A fitted model's guesses for possibly hypothetical materials (not calculations):

ML-r²SCAN+rVV10 predicts that Tl₇RhI₁₂ (space group R3̄, #148) has an effective hole mass of 1.47 m0.